Machine-learning estimates, not calculations

1. P-3m1 TiSe2(0001) on P63/mmc Cd(0001): estimated r²SCAN+rVV10 work of separation 0.66 J/m²
2. LiCoO2 (10-14) (R-3m) with a TaSb2 (001) (C2/m) overlayer: estimated r²SCAN+rVV10 (remark: this method failed a lab check: work of separation) work of separation 2.28 J/m²
3. Pm-3m LaSn3(111) on R-3m PtTe(0001): estimated r²SCAN+rVV10 work of separation 1.01 J/m²
4. PbI2 (0001) (P63mc) [4H polytype] with a HfSe2 (0001) (P-3m1) overlayer: estimated r²SCAN+rVV10 work of separation 0.18 J/m²
5. Ce(111) on B-ended TaB2(0001) (aluminium diboride structure): estimated r²SCAN+rVV10 (remark: this method has passed no lab check, and failed one on pairs that react) work of separation 4.81 J/m²
6. BiInO3 (010) (Pna21) with a KNbO3 (010) (Amm2) overlayer: estimated r²SCAN+rVV10 work of separation 1.96 J/m²
7. P6/mmm ThNi2(10-11) on Im-3m V(110): estimated r²SCAN+rVV10 work of separation 3.89 J/m²
8. Ti3B4 (001) (Immm) with a MgB2 (10-10) (P6/mmm) overlayer: estimated r²SCAN+rVV10 work of separation 5.06 J/m²
9. YSe (100) (Fm-3m) with an YbPd (111) (Pm-3m) overlayer: estimated r²SCAN+rVV10 work of separation 1.84 J/m²
10. Pmc21 ScAlN2(110) [wurtzite (10-10)] on R-3m RbNdS2(10-11): estimated r²SCAN+rVV10 work of separation 0.76 J/m²
11. Fm-3m Pd(110) on P-3m1 CaI2(0001): estimated r²SCAN+rVV10 (remark: this method failed a lab check: work of separation) work of separation 0.73 J/m²
12. HfGeO4 (001) (I41/a) with a GaAsO4 (01-12) (P3121) overlayer: estimated r²SCAN+rVV10 work of separation 1.24 J/m²